GaCrF5 (P1) by ML-r2SCAN+U and HSE06 → ε(0) 5.94
Na2Sn2Se5 (Pbca) by ML-r2SCAN and r2SCAN+rVV10 → ε(0) 11.1
HfTi2Ni4Bi4 (I-42m) by ML-DFT-r2SCAN → ε(0) 28.1
Na9Ca3Ga10O21(GaO3) (R3) by ML-DFT-r2SCAN → ε(0) 8.1
CoPd2O6 (P-31m) by ML-r2SCAN+U → ε(0) 13.5
KRb3Ti2O6 (Cmc2_1) by ML-DFT-r2SCAN → ε(0) 9.7
LaNb3S6 (P222_1) by ML-PBEsol+U → ε(0) 16.8
CaEu(CN2)Cl2 (P-1) by ML-r2SCAN+rVV10 → ε(0) 7.9
cubic Tb2O3 by ML-DFT-r2SCAN → ε(0) 13.0
NaLi2AsO4 (Pmn2_1) by ML-DFT-r2SCAN → ε(0) 5.66
Pb3Ga2S2Br4 (C2/m) by ML-HSEsol → ε(0) 24.0
Cs2Se3 (Cmc21) by ML-r2SCAN and r2SCAN+rVV10 → ε(0) 7.3